Provenance: each value below was estimated by a machine-learned model emulating the named method, and none was calculated or measured. Some random noise has been added.

The short answer is that the ML-estimated HSE06 association energy (energy released on pairing, with all species neutral) for silicon containing interstitial Sc and B on a host lattice site as nearest neighbours is 1.6 eV.
When the 1NN complex of a single Li interstitial with the B_Si substitutional defect in SiGe (F-43m) is treated with ML-estimated HSE06, the pair dissociation energy (energy needed to split the neutral pair into isolated neutral defects) is 1.4 eV.
Our ML-estimated HSE06 estimate of the interstitial trapping energy (energy before capture minus energy after, neutral charge states throughout) for a single Al interstitial trapped by the vacancy-centred NV cluster in silicon is 5.36 eV.
If you need the neutral-pair binding energy for B substituting for Ge as a nearest neighbour of the S_Ge substitutional defect in SiGe, ML-estimated HSE06 gives about 1.22 eV.
In the ML-estimated HSE06 description of O occupying one Si site immediately neighbouring an extra B atom between lattice sites in SiGe (F-43m), the defect binding energy (pair and separate parts all uncharged, positive means bound) is 3.8 eV.
ML-estimated HSE06 predicts the binding energy (drop in energy from two distant neutral defects to one neutral pair) for Co substituting for Si immediately neighbouring the Sr-on-Si substitution in Si to be 1.9 eV.
